Estimated by a model fitted to DFT

Ni2Si(100) covered by Pd16S7(110) by ML-r2SCAN+rVV10 → ideal work of separation 3.48 J/m²